Estimates, from a fitted model

# ML-estimated modulus of elasticity [GPa]; ML-estimated room-temperature thermal conductivity [W/(cm K)]; ML-estimated shear modulus [GPa]
LiGeAu₂ is 57, 0.29, 20.9
Au₀.₃Co₀.₇ is 160, 0.52, 60
CrRh is 290, 0.42, 111
TaFe₁.₉₂Mn₀.₀₅ is 280, 0.10, 105
monoclinic Fe₅In (C2/m, No. 12) is 160, 0.26, 61
RbCoBi is 25, 0.017, 9.7
Ga₀.₆₁Ni₀.₄₆Co₀.₅₅₈Fe₀.₃₇₂ is 170, 0.26, 61
HfNO4P4 is 76, 0.046, 30.5
Sr₃Ir(CO)₃ is 74, 0.023, 29.0
hexagonal Hf₂AlGe (P6₃/mmc, No. 194) is 180, 0.20, 70
Ga₃Ta₂ is 220, 0.12, 87
Ba2SrMgSiGe is 49, 0.008, 20.6
Cu₂Ga₀.₀₄Ge₀.₉₆Se₃ is 56, 0.016, 22.1
Ti0.06Ta0.94C is 514, 0.42, 221
B4MoRu2 is 420, 0.46, 173
TaC0.8449Ge0.1491 is 390, 0.21, 159
Ta4Fe2Mo (Immm) is 270, 0.18, 99
HfAlYTaC₅Nb is 340, 0.15, 141
Y2Yb2Lu2Si6O21 (C2/m) is 190, 0.046, 68
Ta0.486V0.054Fe0.3Al0.16 is 250, 0.072, 94
TiSbRu is 130, 0.12, 49.8
Mn₀.₁₉Fe₀.₈₁NiGe is 160, 0.063, 59
Cs₃Cd₆Ni₆P₁₃ is 72, 0.064, 27.6
Fe3V2Ge18 is 170, 0.048, 70
Fe₃.₃₄Au₀.₆₆N₀.₉₅ is 160, 0.09, 59
Ti₀.₂₇W₀.₇₃C is 526, 0.36, 226
H30C25N2O (P-1) is 12, 0.031, 4.59
TiGa₀.₅₉Si₁.₄₁ is 240, 0.23, 97
Ta₃.₂V₀.₈Mo is 190, 0.32, 70
orthorhombic Ti₂N₂O (Cmc2₁, No. 36) is 190, 0.074, 70
Zr₀.₇₆W₀.₂₄C is 430, 0.21, 182
molybdenum monocarbide is 546, 1.3, 238